Surrogate-model predictions

At the estimated r2SCAN+rVV10 level, a film of V3Si(110) on PtSe2(0001) shows a work of separation W_sep of 3.08 J m⁻². According to estimated r2SCAN+rVV10, a film of VH2(110) on LaCu2(10-10) has a work of separation W_sep of 2.61 J m⁻². At the estimated r2SCAN+rVV10 level, Im-3m Na(100) on I4/mmm Ba2SnO4(001) (remark: this method failed a lab check: work of separation) shows a work of separation W_sep of 0.64 J m⁻². According to estimated r2SCAN+rVV10, Pm-3m YPt3(111) on R-3m PdCoO2(01-15) has a work of separation W_sep of 2.65 J m⁻².